La4 N1 Se2 Te1(110) surface (space group P1) was studied in ML-r²SCAN, where its vacuum work function equals 2.64 eV.

R3m BaTiO3(11-20) on C2/c LaNbO4(110) was studied in ML-r2SCAN+rVV10 with HSE06 band edges, where its Ev(BaTiO3) - Ev(LaNbO4) equals -0.05 eV.

Within ML-r²SCAN, a-SiO2 with a Co3Ni overlayer (remark: a learned potential made the glass; this method failed a lab check) is found to have an effective work function of 4.25 eV.

Within ML-r2SCAN+U and HSE06, Fe1 Li1 O10 Te4 (space group Pnc2) is found to have an εs of 18.7.

F4 Li1 Ni1(31-1) surface (space group C2/m) (from the bulk band edges) was studied in ML-HSE, where its VBM depth below vacuum equals 10.03 eV.

PbGeO3/BiAlO3 on SrTiO3(001) was studied in an ML model of a dielectric-dependent hybrid + SOC (remark: this method failed a lab check), where its Ec(BiAlO3) - Ec(PbGeO3) equals 1.66 eV.

Within ML-r2SCAN+rVV10 with HSE06 band edges, La on Y's site in Y2Se3 (space group Fddd) (in the growth that favours it most) (remark: further charges may be stable) is found to have a formation energy with the Fermi level at midgap of 0.39 eV.

a-Al2O3 with a crystalline Ru3Hf overlayer was studied in ML-r²SCAN (remark: a learned potential made the glass; this method failed a lab check), where its effective work function equals 4.31 eV.

Nb3Sb on top of Ge(100) was studied in ML-r2SCAN with HSE06 band edges (remark: this method failed a lab check), where its n-type SBH equals 0.54 eV.

Cr1 O6 U1 (space group P-62c) was studied in ML-r2SCAN+rVV10, where its hole effective mass equals 5.2 m0.

Within ML-r2SCAN with HSE06's shift, amorphous Ti41Si23Zr20B16 oxide (remark: a learned potential made the glass; this method failed a lab check) is found to have an estimated Tauc gap of 4.36 eV.

Within ML-r2SCAN+rVV10, WC(10-10) (P-6m2) grown on TmMg(100) (Pm-3m) (remark: this method failed a lab check) is found to have a work of interfacial separation of 4.04 J m-2.

NaZnHP2O7 (space group P-1) was studied in ML-r²SCAN, where its CBM effective mass equals 0.50 m0.

Fm-3m BaO(100) on Pm-3m Ca3SnO(100) was studied in ML-r2SCAN+rVV10 with HSE06 band edges, where its Ev(BaO) - Ev(Ca3SnO) equals -3.62 eV.

Within ML-r2SCAN+rVV10 with HSE06 band edges, RuAl(110) on Ga2O3(010) (β-gallia structure) is found to have an n-type SBH of 0.81 eV.

Within ML-r2SCAN+rVV10, ordered Ga0.5Al0.5SiSe (space group R-3m) is found to have a CBM effective mass of 0.48 m0.

Within ML-r²SCAN, amorphous (SiO2)0.765(Al2O3)0.117(Ta2O5)0.117 (remark: a learned potential made the glass) is found to have a DC dielectric constant of 5.69.

Ni1 O6 Sb1 V1(10-10) surface (space group P-31c) was studied in ML-r²SCAN, where its VBM depth below vacuum equals 7.16 eV.

P1 S4 Sb1 Sc2 Se4 (space group P-1) was studied in ML-r2SCAN+rVV10, where its shear elastic modulus equals 13.2 GPa.

Within ML-r2SCAN with HSE06 band edges, ScSe on ZnO(10-10) (remark: this method failed a lab check) is found to have an n-type SBH of -0.12 eV.

Bi1 N11 Ti11 (space group P4/nmm) was studied in ML-r²SCAN, where its bulk modulus equals 149 GPa.

C1 Co6 Mn2(310) surface (space group Fm-3m) was studied in ML-r²SCAN, where its vacuum work function equals 4.36 eV.

Within ML-HSE, silicon at the arsenic position in ordered Ga0.5Al0.5As (space group I-42d) (remark: further charges may be stable) is found to have an E(0/-) - E_VBM of 0.16 eV.

Within ML-r2SCAN+rVV10 with HSE06 band edges, 1L MoSSe (Se side down) in contact with ZrSiS (remark: this method failed a lab check) is found to have an n-type SBH of 1.25 eV.